Q: What does ML-DFT-r2SCAN give for O3 Pb1 Ti1 (R-3c)?
A: The ε_inf is 7.68.

Q: What does ML-DFT-r2SCAN give for Al5 Mg2 N5 O5 Zn3 (Pm)?
A: The shear modulus μ is 86 GPa.

Task: estimate the ML-r²SCAN+rVV10 with HSE06 band edges result for a Pt(001)/Li2SiO3(100) (lithium metasilicate type) stack.
Answer: n-type Schottky barrier 3.98 eV

Task: estimate the ML-DFT-r2SCAN result for Co2 Si2 Sr1 (I4/mmm).
Answer: αV/3 at 300 K 10.3 ×10⁻⁶ K⁻¹

Q: What does ML-r²SCAN+rVV10 give for C1 Ca16 S32 Sn7 (P1)?
A: The predicted Eg is 2.22 eV.

Q: What does ML-r²SCAN+rVV10 give for 1L-PtS2 contacted by Co(10-10)?
A: The ideal work of separation (unrelaxed) is 2.06 J/m2.

Q: What does ML-r²SCAN+rVV10 with HSE06 band edges give for SrHBr(001)/4H SiC(0001)B, coincidence cell 2?
A: The valence band offset of SrHBr with respect to SiC is -1.61 eV.

Task: estimate the ML-DFT-HSE06 result for Be5 Fr4 H17 La1 (P1).
Answer: predicted Eg 4.78 eV

Q: What does ML-r²SCAN+rVV10 give for Fm-3m ScB12(100) on I41/a BaMoO4(001) (remark: this method failed a lab check)?
A: The interfacial work of separation is 1.40 J/m2.

Task: estimate the ML-r²SCAN with HSE06 band edges result for BeTe(001) with a VSb2 overlayer (remark: this method failed a lab check).
Answer: n-type Schottky barrier 1.93 eV

Task: estimate the ML-r²SCAN+rVV10 result for the F1 Ru32 V31(110) surface (P-43m).
Answer: surface energy γ 3.11 J/m2

Q: What does ML-DFT-r2SCAN give for Cr1 Ge1 S3 Se1 Tl1 (P21/m) (remark: without LO-TO splitting)?
A: The highest Γ-point phonon frequency is 381 cm-1.